Estimates from a network trained on simulations for materials that may not exist

GaSe (0001) [P6$_{3}$/mmc] covered by BaMoO$_{3}$ (110) was studied in ML-r2SCAN+rVV10 with HSE06 band edges (remark: this method failed a lab check), where its electron barrier equals 0.25 eV.
Within ML-r²SCAN, the (10-1) surface of HfWN2 [P21/m] is found to have a surface energy of 1.56 J/m2.
Within ML-r²SCAN, CuWB metallic glass (atomic ratio Cu:W:B = 74:13:13) (remark: a learned potential made the glass; the modulus is about 15% above a fully relaxed glass's) is found to have a Young's modulus of 108 GPa.
Within ML-r2SCAN+rVV10, a V$_{In}^{0}$ center in CaInTe [Pnma] (In-rich) is found to have a defect formation energy of 0.05 eV.
Within ML-r2SCAN+rVV10, Mg (10$\bar{1}$0)/1L-PtS$_{2}$ is found to have a unrelaxed work of separation of 1.71 J/m².
Within ML-r²SCAN, PdN$_{6}$O$_{14}$ [P2$_{1}$/c] is found to have a mean electron mass of 16.3 m_e.
Hg$_{3}$In$_{4}$S (010) [Cmmm] was studied in ML-r2SCAN+rVV10, where its work function equals 3.95 eV.
Within ML-r2SCAN+rVV10, the (311) facet of cesium calcium praseodymium antimonide (CsCa₃PrSb₅) [P222] is found to have a surface energy of 0.61 J/m2.
Within ML-r2SCAN+rVV10, In$_{2}$O$_{3}$ (11$\bar{2}$0) (corundum type) with an AgMg (110) overlayer (remark: this method failed a lab check) is found to have a work of separation of 1.89 J/m².
Within ML-r2SCAN+rVV10, Ca$_{2}$Br$_{3}$F [Ibam] is found to have a predicted band gap of 5.07 eV.
Within ML-DD-RSH-CAM, a Li$_{Be}$ center in Be$_{3}$TeSe$_{2}$ [Cc] (remark: further charges may be stable) is found to have a transition level above valence band (0/-1) of 0.38 eV.
Within ML-r²SCAN, Ta$_{3}$P$_{2}$ [Pnma] is found to have a predicted band gap of 0.00 eV.
SrLa$_{2}$Si$_{2}$ [I4/mmm] was studied in ML-r²SCAN (remark: without LO-TO splitting), where its top optical phonon equals 261 cm-1.
Within ML-r2SCAN+rVV10, Rb$_{5}$ClF$_{4}$ [C2/m] is found to have a hole mass of 5.4 m_e.
I41/a ZrGeO4(112) on R-3m AgInO2(11-20) was studied in ML-r2SCAN+rVV10 with HSE06 band edges, where its valence offset (film less substrate) equals -1.63 eV.
Within ML-HSE06, RbBa2WI3O13 [P-1] is found to have a predicted band gap of 4.76 eV.
Within ML-r2SCAN with HSE06 band edges, C on N's site in AlTa3N6 [I41/amd] (remark: further charges may be stable) is found to have a transition level above valence band (+1/0) of 0.49 eV.
a-Ba–Si–Al–O (19.5 at.% Ba, 12.4 at.% Si, 9.5 at.% Al and 58.6 at.% O) was studied in ML-r2SCAN+rVV10 (remark: a learned potential made the glass), where its density equals 4.24 g/cm³.
LaPdNiGe$_{2}$ [P4/nmm] was studied in ML-HSE06, where its predicted band gap equals 0.00 eV.
Interstitial cesium (Cs$_{i}$) diffusion in Cs$_{2}$NpF$_{6}$ [P$\bar{3}$m1] (ion charge: 2, path: the easiest) was studied in ML-HSE06 on a learned potential's paths, where its migration barrier equals 0.40 eV.
Within ML-HSE06 with spin–orbit coupling, the InAs$_{1-x}$P$_{x}$ (x = 0.5)–In$_{0.6875}$Ga$_{0.3125}$As$_{0.0625}$P$_{0.9375}$ heterointerface, pseudomorphic on InAs(001) (remark: this method failed a lab check) is found to have an electron barrier from the first layer into the second of 0.21 eV.
Within ML-r²SCAN, Sc2Si4O11 [C2] (at 300 K) is found to have an isotopically pure lattice thermal conductivity of 5.4 W/(m K).
a-ZrO$_{2}$ with a Ca$_{3}$Cr overlayer, with 7 O/nm² at the interface was studied in ML-r²SCAN (remark: a learned potential made the glass; this method failed a lab check), where its effective work function equals 3.54 eV.
Within ML-r²SCAN, ScPt on H-terminated diamond (001) is found to have an interface energy of 1.50 J/m².
Within ML-r2SCAN+rVV10, Li2SrO2 [P-3m1] is found to have an energy of formation of -2.36 eV/atom.
A single zirconium impurity atom in face-centered cubic Zn was studied in ML-r²SCAN, where its heat of solution from its element equals -0.58 eV.
Within ML-r²SCAN, Mg$_{2}$GeF$_{6}$ [P$\bar{1}$] is found to have an electronic permittivity of 2.34.
Within ML-r2SCAN+rVV10 with HSE06 band edges, hexagonal GaN (10$\bar{1}$0) covered by ZrSi$_{2}$ (021) (remark: this method failed a lab check) is found to have an electron barrier of 0.88 eV.
La$_{3}$SrAl$_{5}$ (100) [P4/ncc] was studied in ML-r2SCAN+rVV10, where its work function equals 3.08 eV.
A single iridium impurity atom in A15 W was studied in ML-r²SCAN, where its heat of solution from its element equals -0.27 eV.
Within ML-r²SCAN, Cd$_{2}$Si(V$_{2}$O$_{7}$)$_{2}$ [C2/c] is found to have an energy of formation of -2.38 eV/atom.
Within ML-r2SCAN+rVV10, AgNdSe$_{2}$ (10$\bar{1}$4) [R$\bar{3}$m] (remark: 4f levels left out) is found to have an ionization energy of 4.97 eV.